ML estimates for possibly hypothetical materials (not first-principles results)

compound; theory; remark; formation energy per atom (ΔEf) [eV per atom]
amorphous Si64Y31Ta5 oxynitride with 23% N; ML-r2SCAN; a learned potential made the glass; -2.7
melt-quenched amorphous LaSiAlScOx (La:Si:Al:Sc = 64:25:6:5); ML-r2SCAN; a learned potential made the glass; -3.5
amorphous La76Ga24 oxide; ML-r2SCAN; a learned potential made the glass; -3.2
melt-quenched amorphous SiAlYTiOx (Si:Al:Y:Ti = 57:20:19:4); ML-r2SCAN; a learned potential made the glass; -3.1
melt-quenched amorphous Ga–Si–As–S (27 at.% Ga, 14 at.% Si, 43 at.% As and 16 at.% S); ML-r2SCAN+D3; a learned potential made the glass; -0.3
amorphous La51Al44Si5 oxide; ML-r2SCAN; a learned potential made the glass; -3.4
amorphous Ge50Ga30Si20; ML-r2SCAN+D3; a learned potential made the glass; -0.3
melt-quenched amorphous SiLaMgOx (Si:La:Mg = 45:29:26); ML-r2SCAN; a learned potential made the glass; -3.2
melt-quenched amorphous As–Se–S (36 at.% As, 48 at.% Se and 16 at.% S); ML-r2SCAN+D3; a learned potential made the glass; 0.0
amorphous Sb12Si13S75; ML-r2SCAN+D3; a learned potential made the glass; -0.3
melt-quenched amorphous La-Si-O-N (cation ratio La:Si = 52:48, N/(N+O) = 0.26); ML-r2SCAN; a learned potential made the glass; -2.9
amorphous Ge16Sb23Te61; ML-r2SCAN+D3; a learned potential made the glass; 0.0
melt-quenched amorphous Ga–Si–Te (24 at.% Ga, 9 at.% Si and 67 at.% Te); ML-r2SCAN+D3; a learned potential made the glass; -0.1
melt-quenched amorphous Ge–As–Te–S (12 at.% Ge, 33 at.% As, 22 at.% Te and 33 at.% S); ML-r2SCAN+D3; a learned potential made the glass; 0.0
amorphous As89Mg11 oxide; ML-r2SCAN; a learned potential made the glass; -1.9
amorphous As31Se15Y5Te49; ML-r2SCAN+D3; a learned potential made the glass; 0.0
melt-quenched amorphous Si-Ta-La-O-N (cation ratio Si:Ta:La = 47:27:26, N/(N+O) = 0.2); ML-r2SCAN; a learned potential made the glass; -2.7
amorphous As8Si6Sb86; ML-r2SCAN+D3; a learned potential made the glass; 0.0
melt-quenched amorphous Al–Ge–Se–S (13 at.% Al, 11 at.% Ge, 54 at.% Se and 22 at.% S); ML-r2SCAN+D3; a learned potential made the glass; -0.3
melt-quenched amorphous Ga–Te–S (9 at.% Ga, 55 at.% Te and 36 at.% S); ML-r2SCAN+D3; a learned potential made the glass; -0.1
melt-quenched amorphous Ga–As–S (22 at.% Ga, 26 at.% As and 52 at.% S); ML-r2SCAN+D3; a learned potential made the glass; -0.4
melt-quenched amorphous Ge–As–S (61 at.% Ge, 22 at.% As and 17 at.% S); ML-r2SCAN+D3; a learned potential made the glass; 0.0
amorphous As oxynitride with 35% N; ML-r2SCAN; a learned potential made the glass; -1.2
melt-quenched amorphous As–Te (7 at.% As and 93 at.% Te); ML-r2SCAN+D3; a learned potential made the glass; 0.1